compound & space group & case & method & remark & result \\
\hline
tungsten vanadium oxide WVO₄ & P2/c & - & ML-r2SCAN+U & - & Debye temperature from the mean lattice vibrational frequency 746 K \\
Rb2WO(O2)F4 & P21 & - & ML-r2SCAN+SOC & - & VB spin splitting 0.45 meV \\
SrMgPF & P4/nmm & - & ML-r2SCAN & - & r²SCAN energy gap without spin-orbit interaction 2.19 eV \\
scandium niobium oxide ScNb₃O₆ & R3̄c & Nb on the Sc site & ML-r2SCAN with HSE06 band edges & further charges may be stable & (0/−1) charge transition level below the CBM 0.40 eV \\
Yb₂Ti₄AsO₈ (011) surface & P1̄ & - & ML-r2SCAN & - & mean tensile surface stress (τ11 + τ22)/2 0.63 N/m \\
ZnAl₂Se₄(100) covered by TiO₂(110) [P4₂/mnm] & - & - & ML-r2SCAN+rVV10 & - & interfacial dipole energy -0.19 eV \\
Sr3CoTaO7 & Cm & - & ML-r2SCAN+U shifted to the HSE06 gap & - & n(589 nm) 2.19 \\
Y₃CuSiS₇ & P6₃ & - & ML-r2SCAN & - & Fröhlich polaron constant α of conduction electrons 1.43 \\
Ca₂Mn(OH)₆ & P2₁/c & - & ML-HSE06, on the structure from r2SCAN+U, of the electrons alone, at long wavelengths & - & optical birefringence 0.014 \\
Ca2Cu6As5 & I4/mmm & - & ML-r2SCAN & - & spontaneous magnetization 0.036 T \\
hafnium tin sulfide HfSnS₃ & Pnma & Nb substituting for Hf, at the allowed chemical potentials that minimize its formation energy & ML-r2SCAN+rVV10 with HSE06 band edges & further charges may be stable & formation energy at the VBM for charge state -1 2.10 eV \\
AgPt2Ge2 & P21/c & - & ML-r2SCAN & - & ΔHf (incl. SOC) -0.27 eV per atom \\